## F-43m CdS(111)A on I4/mmm Cs2HgO2(001)
ML-r2SCAN+rVV10 with HSE06 band edges results
band offset VBM(CdS) − VBM(Cs$_{2}$HgO$_{2}$): 0.7 eV

## cubic Rb$_{2}$Se(110) deposited on orthorhombic Ca$_{2}$GeO$_{4}$(010)
ML-r2SCAN+rVV10 with HSE06 band edges results
band offset VBM(Rb$_{2}$Se) − VBM(Ca$_{2}$GeO$_{4}$): 2.3 eV

## RhN(10$\bar{1}$0) (P6$_{3}$mc) deposited on orthorhombic Ta$_{3}$N$_{5}$(001), lattice match 2
ML-r2SCAN+rVV10 with HSE06 band edges results
band offset VBM(RhN) − VBM(Ta$_{3}$N$_{5}$): 0.5 eV

## cubic RbH(110) deposited on orthorhombic BaZnOS(010)
ML-r2SCAN+rVV10 with HSE06 band edges results
band offset VBM(RbH) − VBM(BaZnOS): 0.4 eV

## cubic CdS(110) deposited on rhombohedral BaTiF$_{6}$(01$\bar{1}$2)
ML-r2SCAN+rVV10 with HSE06 band edges results
band offset VBM(CdS) − VBM(BaTiF$_{6}$): 4.2 eV

## monoclinic Bi$_{2}$O$_{3}$(010) deposited on cubic ScN(100)
ML-r2SCAN+rVV10 with HSE06 band edges results
band offset VBM(Bi$_{2}$O$_{3}$) − VBM(ScN): -1.5 eV

## cubic InP(100) deposited on tetragonal Si$_{3}$Ge(210) [diamond structure (310)]
ML-r2SCAN+rVV10 with HSE06 band edges results
band offset VBM(InP) − VBM(Si$_{3}$Ge): -0.5 eV

## cubic K$_{3}$OI(110) deposited on monoclinic GdNbO$_{4}$(110)
ML-r2SCAN+rVV10 with HSE06 band edges results
remark: 4f levels left out
band offset VBM(K$_{3}$OI) − VBM(GdNbO$_{4}$): 1.9 eV

## orthorhombic BaI$_{2}$(100) deposited on trigonal CaMg$_{2}$As$_{2}$(0001)
ML-r2SCAN+rVV10 with HSE06 band edges results
band offset VBM(BaI$_{2}$) − VBM(CaMg$_{2}$As$_{2}$): -3.0 eV

## I-42d CaGeN2(110) on Fm-3m MgSe(100)
ML-r2SCAN+rVV10 with HSE06 band edges results
band offset VBM(CaGeN$_{2}$) − VBM(MgSe): -0.6 eV

## C2/m Ga2O3(100) on R-3m NaInSe2(10-14)
ML-r2SCAN+rVV10 with HSE06 band edges results
band offset VBM(Ga$_{2}$O$_{3}$) − VBM(NaInSe$_{2}$): -2.2 eV

## cubic Cu$_{3}$NbSe$_{4}$(100) deposited on cubic MgTe$_{2}$(100)
ML-r2SCAN+rVV10 with HSE06 band edges results
band offset VBM(Cu$_{3}$NbSe$_{4}$) − VBM(MgTe$_{2}$): -0.1 eV

## tetragonal SrHCl(001) deposited on orthorhombic K$_{2}$S$_{3}$(100)
ML-r2SCAN+rVV10 with HSE06 band edges results
band offset VBM(SrHCl) − VBM(K$_{2}$S$_{3}$): -1.3 eV

## F-43m InP(100) on Pnma Ba3GeO(010)
ML-r2SCAN+rVV10 with HSE06 band edges results
band offset VBM(InP) − VBM(Ba$_{3}$GeO): -0.8 eV

## tetragonal CaCrO$_{4}$(100) deposited on orthorhombic SrBi$_{2}$Ta$_{2}$O$_{9}$(100)
ML-r2SCAN+rVV10 with HSE06 band edges results
band offset VBM(CaCrO$_{4}$) − VBM(SrBi$_{2}$Ta$_{2}$O$_{9}$): -0.7 eV

## cubic KF(100) deposited on tetragonal HfO$_{2}$(100), lattice match 3
ML-r2SCAN+rVV10 with HSE06 band edges results
band offset VBM(KF) − VBM(HfO$_{2}$): -2.7 eV

## Pc Ag2ZnSiS4(010) on Cmcm Ta3N5(110)
ML-r2SCAN+rVV10 with HSE06 band edges results
band offset VBM(Ag$_{2}$ZnSiS$_{4}$) − VBM(Ta$_{3}$N$_{5}$): 0.2 eV

## orthorhombic CaZrO$_{3}$(100) deposited on SiO$_{2}$(100) (P4$_{1}$2$_{1}$2)
ML-r2SCAN+rVV10 with HSE06 band edges results
band offset VBM(CaZrO$_{3}$) − VBM(SiO$_{2}$): 1.2 eV

## orthorhombic LaGaO$_{3}$(100) deposited on cubic VFeSb(110)
ML-r2SCAN+rVV10 with HSE06 band edges results
band offset VBM(LaGaO$_{3}$) − VBM(VFeSb): -3.3 eV

## cubic GaP(110) deposited on trigonal Nd$_{2}$O$_{2}$S(01$\bar{1}$1)
ML-r2SCAN+rVV10 with HSE06 band edges results
remark: 4f levels left out
band offset VBM(GaP) − VBM(Nd$_{2}$O$_{2}$S): 1.4 eV

## rhombohedral KBiS$_{2}$(10$\bar{1}$1) deposited on rhombohedral LaCuO$_{2}$(01$\bar{1}$2)
ML-r2SCAN+rVV10 with HSE06 band edges results
band offset VBM(KBiS$_{2}$) − VBM(LaCuO$_{2}$): 0.3 eV

## rhombohedral GaF$_{3}$(01$\bar{1}$2) deposited on cubic Ge(111)
ML-r2SCAN+rVV10 with HSE06 band edges results
band offset VBM(GaF$_{3}$) − VBM(Ge): -6.4 eV

## cubic Li$_{2}$Te(111) deposited on rhombohedral NaTmS$_{2}$(10$\bar{1}$4)
ML-r2SCAN+rVV10 with HSE06 band edges results
remark: 4f levels left out
band offset VBM(Li$_{2}$Te) − VBM(NaTmS$_{2}$): 1.0 eV

## C2/m Lu2Si2O7(110) on F-43m AlSb(110)
ML-r2SCAN+rVV10 with HSE06 band edges results
band offset VBM(Lu$_{2}$Si$_{2}$O$_{7}$) − VBM(AlSb): -4.1 eV